Estimated by a model fitted to DFT

P63/mmc NiSb(10-10) on P63/mmc K3P(10-10) by estimated r²SCAN+rVV10 (remark: this method failed a lab check: work of separation) → work of separation W_sep 0.76 J/m^2
CsCl-type PrMg(100) on a MgCu2-type HfMo₂(111) substrate by estimated r²SCAN+rVV10 → work of separation W_sep 3.34 J/m^2
Fe2P-type Pd₂Si(112̄1) on a monoclinic TaSb₂(101̄) substrate by estimated r²SCAN+rVV10 → work of separation W_sep 1.57 J/m^2
cubic ZrRu(100) on a rhombohedral HgIn(101̄4) substrate by estimated r²SCAN+rVV10 → work of separation W_sep 3.2 J/m^2
P42/mnm IrO2(100) on Pm-3m RbCaF3(110) by estimated r²SCAN+rVV10 (remark: this method failed a lab check: work of separation) → work of separation W_sep 1.52 J/m^2
tetragonal Zr₂Ni(101) on a tetragonal SrWO₄(112) substrate by estimated r²SCAN+rVV10 (remark: this method failed a lab check: work of separation) → work of separation W_sep 1.36 J/m^2
pyrite-type PdSb₂(110) on a tetragonal TaRu(101) substrate by estimated r²SCAN+rVV10 → work of separation W_sep 2.86 J/m^2
tetragonal Zr₅Te₄(100) on a spinel MgSc₂S₄(110) substrate by estimated r²SCAN+rVV10 (remark: this method failed a lab check: work of separation) → work of separation W_sep 0.72 J/m^2
tetragonal NbAs(001) on a NaCl-type TbAs(100) substrate by estimated r²SCAN+rVV10 → work of separation W_sep 2.31 J/m^2
R-3m Bi2Se3(0001) on P41212 SiO2(001) by estimated r²SCAN+rVV10 → work of separation W_sep 0.49 J/m^2
trigonal La₂O₃(0001) on an orthorhombic TlF₃(101) substrate by estimated r²SCAN+rVV10 → work of separation W_sep 2.01 J/m^2
anti-ThCr2Si2-type Gd₂BiO₂(101) on a L12 VRh₃(100) substrate by estimated r²SCAN+rVV10 → work of separation W_sep 2.54 J/m^2
Ag(111) on Y-ended YB2(0001) (aluminium diboride structure) by estimated r²SCAN+rVV10 (remark: this method has passed no lab check, and failed one on pairs that react) → work of separation W_sep 2.35 J/m^2
hexagonal ZrB₂(112̄0) on a tetragonal YSi₂(001) substrate by estimated r²SCAN+rVV10 → work of separation W_sep 2.74 J/m^2
face-centered cubic Rh(100) on a tetragonal AgAlSe₂(110) substrate by estimated r²SCAN+rVV10 (remark: this method failed a lab check: work of separation) → work of separation W_sep 2.55 J/m^2
body-centered cubic Na(100) on a tetragonal Sr₄As₂O(001) substrate by estimated r²SCAN+rVV10 (remark: this method failed a lab check: work of separation) → work of separation W_sep 0.42 J/m^2
P4/mbm V3B2(110) on Fd-3m NdMg2(111) by estimated r²SCAN+rVV10 → work of separation W_sep 3.37 J/m^2
orthorhombic Cu₂GeTe₃(101) on a cubic SrF₂(111) substrate by estimated r²SCAN+rVV10 (remark: this method failed a lab check: work of separation) → work of separation W_sep 0.3 J/m^2
tetragonal Mo₅Si₃(110) on a cubic Ca₃BiN(110) substrate by estimated r²SCAN+rVV10 (remark: this method failed a lab check: work of separation) → work of separation W_sep 1.77 J/m^2
Pnnm Zr2Se(010) on P63/mmc Sc2O2S(0001) by estimated r²SCAN+rVV10 (remark: this method failed a lab check: work of separation) → work of separation W_sep 1.48 J/m^2
Bi(0001) on Ti-ended Ti2AlC(0001) (211 MAX structure) by estimated r²SCAN+rVV10 (remark: this method has passed no lab check, and failed one on pairs that react) → work of separation W_sep 2.24 J/m^2
P63/mmc Dy(0001) on P63/mmc Nb2AlC(0001) by estimated r²SCAN+rVV10 → work of separation W_sep 3.47 J/m^2
P63/mmc WB2(0001) on Im-3m Cs(110) by estimated r²SCAN+rVV10 → work of separation W_sep 1.19 J/m^2
I41md TaAs(103) on I-42d CuInSe2(110) by estimated r²SCAN+rVV10 (remark: this method failed a lab check: work of separation) → work of separation W_sep 0.77 J/m^2
R3m BaTiO3(11-20) on F-43m AlAs(110) by estimated r²SCAN+rVV10 → work of separation W_sep 1.65 J/m^2
orthorhombic CaAg(001) on a hexagonal TaSi₂(101̄0) substrate by estimated r²SCAN+rVV10 → work of separation W_sep 2.12 J/m^2
P63/mmc Tc(0001) on Pnma Cr3C2(001) by estimated r²SCAN+rVV10 → work of separation W_sep 5.05 J/m^2
tetragonal ZnGa₂Te₄(001) on a tetragonal Cu₂CdSiTe₄(001) substrate by estimated r²SCAN+rVV10 → work of separation W_sep 0.65 J/m^2
rhombohedral RbIO₃(112̄0) on a monoclinic ZrSe₃(001) substrate by estimated r²SCAN+rVV10 → work of separation W_sep 0.23 J/m^2
Cmcm TaB(010) on P-6m2 LiPd(0001) by estimated r²SCAN+rVV10 → work of separation W_sep 4.34 J/m^2
cubic ZrRu(111) on an orthorhombic ZrPtGe(100) substrate by estimated r²SCAN+rVV10 → work of separation W_sep 4.41 J/m^2
Pm-3m NdCd(100) on F-43m GaAs(100) by estimated r²SCAN+rVV10 (remark: this method failed a lab check: work of separation) → work of separation W_sep 3.04 J/m^2